Within ML-r2SCAN, La1 Se2 Sn1 (space group P6<sub>3</sub>/mmc, #194) is found to have a longitudinal sound speed of 3.39 km/s.
Within ML-r2SCAN, WZn2Ga (space group P4/mmm) is found to have a longitudinal sound speed of 4.95 km/s.